# Estimates from a network trained on simulations for materials that may not exist

With ML-r2SCAN, we obtain for a Zr$_{3}$Tl/Al$_{2}$O$_{3}$ stack, with 4.5 interfacial O atoms per nm² (remark: a learned potential made the glass) an unrelaxed interfacial separation energy per unit area of 2.64 J/m².
With ML-r2SCAN, we obtain for a WLu/ZrO$_{2}$ stack (remark: a learned potential made the glass) an unrelaxed interfacial separation energy per unit area of 4.18 J/m².
Calculations on an Al$_{3}$Ta/Al$_{2}$O$_{3}$ stack with ML-r2SCAN (remark: a learned potential made the glass) yield an unrelaxed interfacial separation energy per unit area of 1.57 J/m².
With ML-r2SCAN, we obtain for a crystalline AlTiN$_{2}$/Al$_{2}$O$_{3}$ stack (remark: a learned potential made the glass) an unrelaxed interfacial separation energy per unit area of 1.61 J/m².